Estimates from a network trained on simulations for real and hypothetical materials (not calculations)

ML-r²SCAN run on iron platinum boride FePtB (Cmcm) finished: interband contribution to ε2 at 0.5 eV = 62
ML-r²SCAN run on SPd₂Al (I4/mmm) finished: interband contribution to ε2 at 0.5 eV = 21.4
ML-r²SCAN run on Y₂NiSn₃ intermetallic (P4mm) finished: interband contribution to ε2 at 0.5 eV = 67
ML-r²SCAN run on Na₄Mg₃In₄Ag intermetallic (P4/nmm) finished: interband contribution to ε2 at 0.5 eV = 64
ML-r²SCAN run on Ag₄InBi intermetallic (F4̄3m) finished: interband contribution to ε2 at 0.5 eV = 75
ML-r²SCAN run on rhodium copper silicide Rh₂CuSi (Fm3̄m) finished: interband contribution to ε2 at 0.5 eV = 15.4
ML-r²SCAN run on yttrium hafnium germanide Y₂HfGe₃ (P3̄m1) finished: interband contribution to ε2 at 0.5 eV = 49
ML-r²SCAN run on tantalum rhodium silicide Ta₂Rh₅Si (Pbam) finished: interband contribution to ε2 at 0.5 eV = 49
ML-r²SCAN run on strontium ruthenium palladium germanide Sr₂Ru₃PdGe₄ (P4̄m2) finished: interband contribution to ε2 at 0.5 eV = 42.6
ML-r²SCAN run on scandium platinum boride Sc₂Pt₆B (P4/mmm) finished: interband contribution to ε2 at 0.5 eV = 18.5
ML-r²SCAN+rVV10 run on PbBi₄ intermetallic (I4̄2m) finished: interband contribution to ε2 at 0.5 eV = 106
ML-r²SCAN run on Y6Al9Ag9Ir2Pt16 (P1) finished: interband contribution to ε2 at 0.5 eV = 81
ML-r²SCAN run on CaPd₈Sn₂ intermetallic (Immm) finished: interband contribution to ε2 at 0.5 eV = 63
ML-r²SCAN run on Sc2MoAg (P4/mmm) finished: interband contribution to ε2 at 0.5 eV = 63
ML-r²SCAN+rVV10 run on CrMo₃Te₄O₄ (Im3̄m) finished: interband contribution to ε2 at 0.5 eV = 14.9
ML-r²SCAN run on WAl₃Pt₄ intermetallic (I4/mmm) finished: interband contribution to ε2 at 0.5 eV = 40.8
ML-r²SCAN run on calcium hafnium titanium nitride CaHfTi₂N₄ (R3m) finished: interband contribution to ε2 at 0.5 eV = 20.6
ML-r²SCAN run on YAg intermetallic (Cmcm) finished: interband contribution to ε2 at 0.5 eV = 69
ML-r²SCAN run on lanthanum copper indium germanide La₂Cu₄InGe₃ (P4̄m2) finished: interband contribution to ε2 at 0.5 eV = 54
ML-r²SCAN+rVV10 run on Ba2PdBi2 (C2/m) finished: interband contribution to ε2 at 0.5 eV = 20.3
ML-r²SCAN run on strontium ruthenium platinum germanide Sr₂Ru₃PtGe₄ (P4̄m2) finished: interband contribution to ε2 at 0.5 eV = 31.7
ML-r²SCAN run on ruthenium iridium telluride Ru₃IrTe₈ (P2/m) finished: interband contribution to ε2 at 0.5 eV = 8.1
ML-r²SCAN run on Y₂CuAl₉ intermetallic (P4/mmm) finished: interband contribution to ε2 at 0.5 eV = 78
ML-r²SCAN run on La₂Ag₄InCu₃ intermetallic (P4̄m2) finished: interband contribution to ε2 at 0.5 eV = 98
ML-r²SCAN run on InAg4 (I4/mmm) finished: interband contribution to ε2 at 0.5 eV = 52
ML-r²SCAN run on YAg₂Sn₂ intermetallic (P4/nmm) finished: interband contribution to ε2 at 0.5 eV = 44.6
ML-r²SCAN run on scandium gallium silicide Sc₃Ga₂Si₄ (C2/m) finished: interband contribution to ε2 at 0.5 eV = 61
ML-r²SCAN run on Y₆RhC₂Ge₃ (P6mm) finished: interband contribution to ε2 at 0.5 eV = 23.9
ML-r²SCAN+rVV10 run on AsSb₂ (Cm) finished: interband contribution to ε2 at 0.5 eV = 59
ML-r²SCAN run on ZnIn₃Co₅ intermetallic (Pmmn) finished: interband contribution to ε2 at 0.5 eV = 57
ML-r²SCAN+rVV10 run on Y₈As₄S₃ (C2/m) finished: interband contribution to ε2 at 0.5 eV = 38.5
ML-r²SCAN run on Mg₃RhPd₂In₃ intermetallic (Pmmn) finished: interband contribution to ε2 at 0.5 eV = 90